These calculated values have been blurred a little, so none is exact.

Approximate r2SCAN+rVV10 ideal work of separation for Ni(001)/YF3(111) (β-YF3 type) (remark: this method failed a lab check: a work of adhesion's change between two substrates): about 0.7 J m⁻².
The approximate HSE06 hybrid DFT functional places the E(solute at interface) − E(solute in bulk Al0.25Ga0.75N) for Cl as an interstitial at the interface of Al0.25Ga0.75N on GaN(0001) (2.85×10¹⁴ per cm²) (remark: a nearly equal site gives another shift) at -0.10 eV.
For a complex of hydrogen in an interstitial position and hydrogen in an interstitial position in monoclinic hafnia, approximate HSE06 hybrid DFT gives the binding energy of the complex for H(i)^{-1} + H(i)^{+1} → (H(i)–H(i))^{0} (positive = bound) as about 1.29 eV.
Our approximate r2SCAN+rVV10 with HSE06 band edges estimate of the conduction band lineup (PtTeSe measured from InSe) for PtTeSe on InSe is about 0.3 eV.
For Mg on Cu's site next to Mg on Cu's site in Cu2O (Pn-3m), the metastable trap depth Ec − Et (+2/+1) expected from approximate HSE06 hybrid DFT is about 1.35 eV.
Going by approximate r2SCAN+rVV10 with HSE06 band edges, the valence band lineup (InSe measured from ZrS3) for a ZrS3/InSe van der Waals heterostructure (remark: this method failed a lab check: barrier for holes) should be -0.14 eV.
Estimated binding energy of the complex for Fermi energy at the valence band edge (positive = bound) for a complex of an arsenic-on-gallium antisite and a vacancy on the gallium sublattice in zinc-blende gallium arsenide (remark: As_Ga–v_Ga(+1) can rearrange into a lower defect; As_Ga–v_Ga can rearrange into a lower defect; v_Ga can rearrange into a lower defect) (approximate HSE06 hybrid DFT): about 0.72 eV.
Property: E_mig along [0 0 1]; system: interstitial sulfur (S(i)) diffusion in HfSiO4 (hafnium silicate) (I4_1/amd, No. 141, zircon-type, 2+ charge state); approximate HSE06 hybrid DFT value: about 1.74 eV.
Approximate r2SCAN meta-GGA energy barrier for three-dimensional migration for interstitial copper (Cu(i)) diffusion in In2O3 (indium(III) oxide) (Ia-3, No. 206, bixbyite, 2+ charge state, unpaired electrons: 1): about 0.57 eV.
With approximate r2SCAN meta-GGA, the lowest total energy found for defects 5.45 Å apart minus that of the nearest pair in the -1 charge state for a complex of a substitutional arsenic atom and a substitutional zinc atom in diamond cubic silicon is about 0.58 eV.
For a complex of a magnesium substitutional on titanium and a vacancy on the oxygen sublattice in rutile titanium dioxide (remark: sensitive to the host's soft mode), we find the approximate r2SCAN meta-GGA binding energy of the complex for Mg(Ti)^{-2} + V(O)^{+2} → (Mg(Ti)–V(O))^{0} (positive = bound) to be about 0.3 eV.
Result for interstitial H next to interstitial H in InGaZnO4 (P2/m, an ordered alloy), approximate HSE06 hybrid DFT level, binding energy of the complex for Fermi energy at mid-gap (positive = bound): about -0.24 eV.
